Estimates only: a machine-learned model predicted what each named method would give, and no value below is a calculation or measurement. Some random noise has been added.

ML-predicted hybrid DFT (HSE06) binding energy (positive if they attract) (between neutral defects) for a defect pair of substitutional Pt on the Ge site and substitutional Sn on the Si site (PtGe–SnSi) in zinc-blende Si0.5Ge0.5 (#216, alloy with ordered site occupancy): 0.0 eV.
Method: ML-predicted hybrid DFT (HSE06); property: association energy (energy released on pairing) for neutral defects; structure: an O–Pd defect pair (O_{Si}–Pdᵢ) in Si-I; value: 2.3 eV.
According to ML-predicted hybrid DFT (HSE06), the binding energy of the complex for neutral pair from neutral constituents (positive = bound) for a nearest-neighbor As_Si–Br_Si pair in zinc-blende Si0.5Ge0.5 (F-43m, No. 216, atomically ordered alloy) equals about 0.60 eV.
[ML-predicted hybrid DFT (HSE06)] The binding energy (positive if they attract) (between neutral defects) for the molybdenum-oxygen pair (Moᵢ–Oᵢ) in diamond cubic Si is 0.2 eV.
Question: For one lithium atom in an interstitial position added to a vacancy with three Al on neighbouring lattice sites in diamond cubic Si (remark: all defects neutral), what is the incremental interstitial binding energy in ML-predicted hybrid DFT (HSE06)? Answer: 1.1 eV.
In the ML-predicted hybrid DFT (HSE06) description of an extra platinum atom between lattice sites held at a vacancy decorated with four In on adjacent substitutional sites in Si-I, the interstitial trapping energy (energy before capture minus energy after, neutral charge states throughout) is 1.7 eV.
Within the ML-predicted hybrid DFT (HSE06) approximation, the binding energy E_b (neutral defects, positive if bound) for a defect pair of a substitutional Sb atom and Cr in an interstitial position in diamond cubic Si takes the value 0.4 eV.
ML-predicted hybrid DFT (HSE06) predicts the full dissociation energy (cost of separating the cluster into a vacancy and individual dopants, all neutral) for a vacancy whose nearest neighbours include one Bi and one Mg in Ge to be 3.1 eV.
For reference, the ML-predicted hybrid DFT (HSE06) binding energy (positive if they attract) (between neutral defects) for Mn on Si's site next to interstitial Mn in zinc-blende SiGe (F-43m, an ordered alloy) is 2.2 eV.
Here the complex binding energy for neutral defects (positive = bound) for Ba on Ge's site next to Zn on Si's site in zinc-blende SiGe (F-43m, an ordered alloy) is given by ML-predicted hybrid DFT (HSE06) as 1.2 eV.
What does ML-predicted hybrid DFT (HSE06) give for the capture energy (drop in energy on adding one neutral interstitial to the neutral cluster) of the molybdenum interstitial trapped by a complex of one vacancy and one Si on adjoining lattice sites in Ge? about 3.7 eV.
